ML-DFT-HSE06 gives Rb3CeP2Se8 (P2_1/c, monoclinic) a predicted bandgap of 2.74 eV.

ML-r2SCAN+rVV10 with HSE06 band edges predicts that the LiBr (110)/LaOF (101) interface has a valence band step from LaOF to LiBr of 0.23 eV.

ML-DFT-r2SCAN gives the (101) surface of Pd2Au3 (P4/mmm) a vacuum work function of 5.14 eV.

ML-r2SCAN+rVV10 gives CsRb2Ba2NpS6 (Pma2, orthorhombic) an E_form of -1.85 eV atom⁻¹.